{"formula": "Ti2ReAl", "sg": "Fm-3m", "xc": "ML-r2SCAN meta-GGA", "Debye temperature θD [K]": 407}
{"formula": "LaLi5InP2", "sg": "P4/mmm", "xc": "ML-r2SCAN meta-GGA", "Debye temperature θD [K]": 400}
{"formula": "Ge2InMnS5", "sg": "Cmc2_1", "xc": "ML-r2SCAN+rVV10", "Debye temperature θD [K]": 234}
{"formula": "Ba3B3Mg2", "sg": "Immm", "xc": "ML-r2SCAN meta-GGA", "Debye temperature θD [K]": 225}
{"formula": "Sr3Ni2Sn4", "sg": "C2/m", "xc": "ML-r2SCAN meta-GGA", "Debye temperature θD [K]": 237}
{"formula": "GdTa2TiBiPd4", "sg": "Im-3", "xc": "ML-r2SCAN meta-GGA", "Debye temperature θD [K]": 229}
{"formula": "VCr2MnAl", "sg": "Pn-3m", "xc": "ML-r2SCAN meta-GGA", "Debye temperature θD [K]": 550}
{"formula": "Sr2Mg3Te2Se3S2", "sg": "C2/m", "xc": "ML-r2SCAN+rVV10", "Debye temperature θD [K]": 245}